ML-HSE06 + SOC gives an InGaP (In content 87.5%)/In0.25Al0.375Ga0.375As heterostructure on InP(001) (remark: this method failed a lab check) a hole barrier from the first layer into the second of -0.30 eV. ML-HSE06 + SOC predicts that an AlGaSb (Al content 25%)/In0.4375Al0.5625As0.25Sb0.75 heterostructure on In0.55Ga0.45As(001) (remark: this method failed a lab check) has a hole barrier from the first layer into the second of 0.21 eV. ML-HSE06 + SOC gives a GaSb/AlGaAs (Al content 18.75%) heterostructure on InP(001) (remark: this method failed a lab check) a hole barrier from the first layer into the second of 0.78 eV. ML-HSE06 + SOC predicts that a GaAs/In0.5Al0.5As0.875P0.125 heterostructure on InP(001) (remark: this method failed a lab check) has a hole barrier from the first layer into the second of 0.49 eV. ML-HSE06 + SOC gives an In0.3125Ga0.6875As0.0625P0.9375/AlGaP (Al content 50%) heterostructure on GaAs(001) (remark: this method failed a lab check) a hole barrier from the first layer into the second of 0.20 eV. ML-HSE06 + SOC gives an In0.0625Al0.8125Ga0.125As0.9375Sb0.0625/InGaP (In content 62.5%) heterostructure on GaAs(001) (remark: this method failed a lab check) a hole barrier from the first layer into the second of 0.17 eV. ML-HSE06 + SOC gives an In0.0625Ga0.9375As0.6875P0.3125/ZnMgS (Zn content 25%) heterostructure on GaAs(001) (remark: this method failed a lab check) a hole barrier from the first layer into the second of 2.17 eV. ML-HSE06 + SOC gives an InGaSb (In content 31.25%)/MgSSe (Se content 68.75%) heterostructure on AlP0.25Sb0.75(001) (remark: this method failed a lab check) a hole barrier from the first layer into the second of 2.54 eV.